formula  space group  theory  plasmonic figure of merit −ε′/ε″ at 633 nm
HfAu₆V  C2/m  ML-DFT-r2SCAN  0.09